Rough figures, taken from calculations and perturbed at random.

The approximate r²SCAN data give the E$_{seg}$,min for the Pd(Te) alloy at 700 K as about -0.38 eV.
For the conduction band lineup (MoSTe measured from Mo$_{0.25}$W$_{0.75}$Se$_2$) for MoSTe on Mo0.25W0.75Se2, the approximate r2SCAN+rVV10 with HSE06 band edges value is about 0.1 eV.
Evaluating the 3D migration barrier for molybdenum hopping between interstitial positions in carborundum (F$\bar{4}$3m, 3C, neutral) with approximate r²SCAN gives 2.34 eV.
Note on Imma NiFe2O4(100) [spinel (110)] on I4mm Pb2ZrTiO6(100) [perovskite (110)]: interfacial work of separation with approximate r2SCAN+rVV10 is 2.95 J/m^2.
If you need the E$_b$ for (Zr$_{\mathrm{Hf}}$–Vac$_{\mathrm{O}}$)[0] formed from Zr$_{\mathrm{Hf}}$[0] + Vac$_{\mathrm{O}}$[0] (isolated defects minus complex) for the zirconium–vacancy complex (ZrHf–VO) in hafnium(IV) oxide (Pca2$_1$), approximate r²SCAN gives 0.4 eV.
Property: unrelaxed W$_{ad}$; system: a-Al$_2$O$_3$ with a crystalline MoVN$_2$ metal gate, with 4.5 interfacial O atoms per nm² (remark: a learned potential made the glass); approximate r²SCAN value: about 2.36 J/m^2.
The approximate r²SCAN functional places the solute–vacancy pair binding energy (negative = repulsive) for copper-vacancy-assisted migration of copper-site zirconium in copper at 0.33 eV.
The segregation energy with respect to a bulk site for Se substituting for Si in atomic layer 2 of the interface between amorphous Ti$_{0.50}$Si$_{0.50}$ and Si (site 1, coordinated by 1 Ti and 4 Si, sample 2), according to approximate r2SCAN (VASP, relaxed), is -1.8 eV.
Checked the approximate HSE06 E$_{seg}$ (relative to bulk In$_{0.5}$Al$_{0.5}$As) for oxygen substituted for arsenic at the interface of In$_{0.5}$Al$_{0.5}$As grown on In$_{0.5}$Ga$_{0.5}$As(001) (1.44×10¹⁴ cm⁻²) and got about 0.00 eV.
Note that the approximate r²SCAN upper bound on the 3D migration barrier for indium hopping between interstitial positions in gallium mononitride (+1 charge state) (remark: In r2SCAN a form with the displaced host atom further from the guest, or the host further rearranged, lies up to 0.2 eV below the lowest compact form) is 1.9 eV.
When Mg on Ga's site next to a vacancy of Ga in β-Ga2O3 (C2/m) (remark: Mg_Ga–v_Ga(+1) can rearrange into a lower defect; the host may rearrange around Mg_Ga–v_Ga(+1); Mg_Ga–v_Ga(0) can rearrange into a lower defect; Mg_Ga–v_Ga can rearrange into a lower defect) is treated with approximate HSE06, the metastable (0/+) charge transition level above the VBM is about 1.59 eV.
The E$_b$ for neutral pair from neutral constituents (isolated defects minus complex) that approximate HSE06 assigns to Mg on B's site next to Mg on B's site in BN (F-43m) is 0.32 eV.
Within the approximate r2SCAN+rVV10 with HSE06 band edges approximation, the conduction band lineup (Mo$_{0.25}$W$_{0.75}$S$_2$ measured from WSeS) for the Mo$_{0.25}$W$_{0.75}$S$_2$/WSeS vdW heterojunction takes the value 0.16 eV.
If you need the dopant segregation energy (interface minus Ge bulk) for the Ge/Si(110) heterostructure with an interfacial Ge or Si atom replaced by S (0.8×10¹⁴ cm⁻²), approximate r²SCAN gives 0.15 eV.
